| crystal | space group | system | method | result |
|---|---|---|---|---|
| monoclinic Ba2PrTaO6 | No. 14 | - | ML-r2SCAN | absolute infrared intensity of the most intense band 1538 km/mol |
| monoclinic GaCo2AuF10 | No. 11 | - | ML-r2SCAN+U | calculated density 5.4 g/cc |
| rhombohedral Sr3InRhO6 | No. 167 | - | ML-GW (G₀W₀@r2SCAN) | estimated SOC-corrected minimum direct gap 3.4 eV |
| monoclinic FeBi2Se4 | No. 12 | at 300 K | ML-r2SCAN+rVV10 | median phonon scattering time for heat-carrying modes 7 ps |
| orthorhombic V2Ge2Sb2Mo3Au3 | No. 38 | - | ML-r2SCAN | ε_2^inter(3 eV) 20 |
| (10-11)-oriented trigonal Sr3Mg2Cu2Sb4 surface | No. 164 | from the bulk band edges | ML-HSE06 | electron affinity χ 2.6 eV |
| trigonal MnCuN2 | No. 164 | - | ML-r2SCAN | elastic stiffness C44 31 GPa |
| tetragonal CaLaCo4B4 | No. 123 | - | ML-r2SCAN | ρλ product along the best axis 17 ×10⁻¹⁶ Ω m² |
| KBiW2O8 | P-3m1 | - | ML-r2SCAN | calculated density 5.1 g/cc |
| Ga2TeS2 | Cc | - | ML-r2SCAN | largest thin-film piezoelectric coefficient e_31,f 0.21 C m⁻² |
| rhombohedral SrZn(SO4)2 | No. 148 | - | ML-r2SCAN | mean longitudinal optical phonon energy 43 meV |
| H4Co3AuO12 | P1 | - | ML-r2SCAN+U and PBEsol+U | total integrated IR intensity 14713 km/mol |